Estimates, from a fitted model

For each compound: ML-estimated volume per atom [Å³]; ML-estimated thermal conductivity [W m⁻¹ K⁻¹]; ML-estimated elastic modulus [GPa]; ML-estimated Debye temperature [K]
As4Pb7.2V1.8Se15 = 25.9, 0.45, 41.5, 165
Pb3I0.04Br1.96O2 = 25.3, 0.63, 32.3, 136
HgCuO2 = 13.20, 4.4, 63, 207
Ca4V2Se6O21 = 14.02, 1.6, 62, 343
TaTi2Ni3O9 = 10.33, 3.0, 228, 540
Cr3Pb8F24 = 14.82, 0.80, 57, 242
SiCdF6 = 12.80, 3.1, 47.1, 310
FePH6CO5F = 9.28, 1.6, 46.6, 407